Values estimated by a neural network (not simulated directly)

Calculations on the interface of Si$_{1-x}$Ge$_x$ (x = 0.6875) with Si$_{1-x}$Ge$_x$ (x = 0.25) on a (110) Ge substrate with ML-HSE06+SOC (remark: this method failed a lab check) yield a conduction band offset E$_c$(second layer) − E$_c$(first layer) of -0.27 eV.
With ML-HSE06+SOC, we obtain for Si0.59375Ge0.40625/Si on Si0.96Ge0.04(110) (remark: this method failed a lab check) a conduction band offset E$_c$(second layer) − E$_c$(first layer) of -0.11 eV.
With ML-HSE06+SOC, we obtain for the interface of In$_{0.375}$Ga$_{0.625}$As$_{0.875}$Sb$_{0.125}$ with In$_{0.125}$Al$_{0.3125}$Ga$_{0.5625}$As on a (001) InP substrate (remark: this method failed a lab check) a conduction band offset E$_c$(second layer) − E$_c$(first layer) of 0.41 eV.
Calculations on the interface of AlAs$_{1-x}$Sb$_x$ (x = 0.1875) with Hg$_{0.25}$Mg$_{0.75}$S$_{0.3125}$Se$_{0.6875}$ on a (001) InP substrate with ML-HSE06+SOC (remark: this method failed a lab check) yield a conduction band offset E$_c$(second layer) − E$_c$(first layer) of -0.50 eV.
Calculations on the interface of Cd$_{0.625}$Mg$_{0.375}$S$_{0.4375}$Se$_{0.5625}$ with In$_x$Al$_{1-x}$Sb (x = 0.125) on a (001) InAs substrate with ML-HSE06+SOC (remark: this method failed a lab check) yield a conduction band offset E$_c$(second layer) − E$_c$(first layer) of 0.88 eV.
With ML-HSE06+SOC, we obtain for the interface of In$_x$Ga$_{1-x}$As (x = 0.375) with Al$_{0.1875}$Ga$_{0.8125}$As$_{0.125}$Sb$_{0.875}$ on a (001) AlAs$_{0.625}$Sb$_{0.375}$ substrate (remark: this method failed a lab check) a conduction band offset E$_c$(second layer) − E$_c$(first layer) of 0.84 eV.
With ML-HSE06+SOC, we obtain for the interface of InAs$_{1-x}$P$_x$ (x = 0.625) with AlAs on a (001) InAs substrate (remark: this method failed a lab check) a conduction band offset E$_c$(second layer) − E$_c$(first layer) of 0.53 eV.
Calculations on the interface of ZnSe with AlAs$_{1-x}$P$_x$ (x = 0.625) on a (001) GaP substrate with ML-HSE06+SOC (remark: this method failed a lab check) yield a conduction band offset E$_c$(second layer) − E$_c$(first layer) of -0.34 eV.
Calculations on the interface of Zn$_x$Mg$_{1-x}$Se (x = 0.75) with In$_{0.75}$Al$_{0.25}$As$_{0.25}$P$_{0.75}$ on a (001) InP substrate with ML-HSE06+SOC (remark: this method failed a lab check) yield a conduction band offset E$_c$(second layer) − E$_c$(first layer) of -0.14 eV.
Calculations on GaAs0.5Sb0.5/In0.375Al0.1875Ga0.4375Sb on GaSb(110) with ML-HSE06+SOC (remark: this method failed a lab check) yield a conduction band offset E$_c$(second layer) − E$_c$(first layer) of 0.75 eV.
Calculations on In0.5Ga0.5As0.9375Sb0.0625/Zn0.75Mg0.25Se0.3125Te0.6875 on InP(001) with ML-HSE06+SOC (remark: this method failed a lab check) yield a conduction band offset E$_c$(second layer) − E$_c$(first layer) of 1.06 eV.
Calculations on the interface of Zn$_{0.0625}$Cd$_{0.4375}$Mg$_{0.5}$Se with Cd$_x$Mg$_{1-x}$Te (x = 0.375) on a (110) CdTe substrate with ML-HSE06+SOC (remark: this method failed a lab check) yield a conduction band offset E$_c$(second layer) − E$_c$(first layer) of 0.98 eV.
With ML-HSE06+SOC, we obtain for the interface of In$_{0.6875}$Ga$_{0.3125}$As$_{0.875}$Sb$_{0.125}$ with In$_{0.3125}$Al$_{0.25}$Ga$_{0.4375}$As$_{0.3125}$Sb$_{0.6875}$ on a (001) InAs substrate (remark: this method failed a lab check) a conduction band offset E$_c$(second layer) − E$_c$(first layer) of 0.74 eV.
Calculations on the interface of In$_{0.9375}$Al$_{0.0625}$As$_{0.875}$Sb$_{0.125}$ with In$_x$Ga$_{1-x}$Sb (x = 0.1875) on a (001) InAs$_{0.625}$P$_{0.375}$ substrate with ML-HSE06+SOC (remark: this method failed a lab check) yield a conduction band offset E$_c$(second layer) − E$_c$(first layer) of 0.80 eV.
Calculations on In0.25Ga0.75As/AlAs0.4375P0.3125Sb0.25 on ZnSe(001) with ML-HSE06+SOC (remark: this method failed a lab check) yield a conduction band offset E$_c$(second layer) − E$_c$(first layer) of 0.23 eV.
With ML-HSE06+SOC, we obtain for the interface of Al$_{0.375}$Ga$_{0.625}$As$_{0.6875}$P$_{0.3125}$ with In$_x$Ga$_{1-x}$P (x = 0.1875) on a (001) GaP$_{0.9375}$Sb$_{0.0625}$ substrate (remark: this method failed a lab check) a conduction band offset E$_c$(second layer) − E$_c$(first layer) of 0.14 eV.
Calculations on the interface of CdS with In$_{0.0625}$Al$_{0.5625}$Ga$_{0.375}$As$_{0.4375}$Sb$_{0.5625}$ on a (001) GaSb substrate with ML-HSE06+SOC (remark: this method failed a lab check) yield a conduction band offset E$_c$(second layer) − E$_c$(first layer) of 0.79 eV.
Calculations on the interface of In$_{0.6875}$Al$_{0.3125}$As$_{0.3125}$Sb$_{0.6875}$ with In$_x$Al$_{1-x}$As (x = 0.875) on a (110) Zn$_{0.0625}$Cd$_{0.9375}$Se substrate with ML-HSE06+SOC (remark: this method failed a lab check) yield a conduction band offset E$_c$(second layer) − E$_c$(first layer) of -0.72 eV.
Calculations on the interface of In$_{0.1875}$Al$_{0.4375}$Ga$_{0.375}$As$_{0.375}$Sb$_{0.625}$ with InAs on a (001) InAs substrate with ML-HSE06+SOC (remark: this method failed a lab check) yield a conduction band offset E$_c$(second layer) − E$_c$(first layer) of -0.94 eV.
Calculations on the interface of InP with In$_{0.875}$Ga$_{0.125}$As$_{0.9375}$P$_{0.0625}$ on a (001) InAs substrate with ML-HSE06+SOC (remark: this method failed a lab check) yield a conduction band offset E$_c$(second layer) − E$_c$(first layer) of -0.44 eV.
With ML-HSE06+SOC, we obtain for the interface of Hg$_{0.125}$Zn$_{0.6875}$Cd$_{0.1875}$S with Al$_x$Ga$_{1-x}$As (x = 0.9375) on a (001) Si substrate (remark: this method failed a lab check) a conduction band offset E$_c$(second layer) − E$_c$(first layer) of 0.37 eV.
Calculations on the interface of GaSb with In$_{0.0625}$Al$_{0.625}$Ga$_{0.3125}$As on a (001) GaAs substrate with ML-HSE06+SOC (remark: this method failed a lab check) yield a conduction band offset E$_c$(second layer) − E$_c$(first layer) of 0.13 eV.
Calculations on the interface of In$_x$Ga$_{1-x}$Sb (x = 0.4375) with ZnTe on a (001) In$_{0.4375}$Ga$_{0.5625}$Sb substrate with ML-HSE06+SOC (remark: this method failed a lab check) yield a conduction band offset E$_c$(second layer) − E$_c$(first layer) of 0.78 eV.
Calculations on the interface of In$_x$Al$_{1-x}$N (x = 0.125) with Cd$_x$Zn$_{1-x}$O (x = 0.0625) on a (0001) AlN substrate with ML-HSE06+SOC (remark: this method failed a lab check) yield a conduction band offset E$_c$(second layer) − E$_c$(first layer) of -1.17 eV.